Estimates for ideal, clean interfaces

1. hexagonal Tc (10-11)/cubic Mo3Si (100) junction: surrogate r2SCAN+rVV10 interfacial work of separation 5.2 J/m2
2. hexagonal Nb2GaC (0001)/orthorhombic CaSO4 (001) junction: surrogate r2SCAN+rVV10 (remark: this method failed a lab check: work of separation) interfacial work of separation 0.87 J/m2
3. interface between Sr (111) and ZrN (110): surrogate r2SCAN+rVV10 (remark: this method has passed no lab check, and failed one on pairs that react) interfacial work of separation 1.94 J/m2
4. monoclinic ScTaO4 (110)/cubic LaAlO3 (110) junction: surrogate r2SCAN+rVV10 interfacial work of separation 2.37 J/m2